Properties predicted by machine learning for possibly hypothetical materials (not simulated directly).

At the ML model of the study of a defect (r2SCAN, against HSE06's band edges) level, Sr incorporated on the Hg sublattice in cubic HgS (mercury sulfide) [F-43m, no. 216] (remark: further charges may be stable) shows a ΔEf of the defect at midgap under optimal growth conditions for its formation of 0.9 eV.
At the ML-r2SCAN+rVV10 with HSE06 band edges level, the S vacancy in orthorhombic BaTeS2 [Cmcm, no. 63] (in the growth regime where the defect forms most readily) (remark: further charges may be stable) shows a formation energy (EF = Eg/2) of 0.7 eV.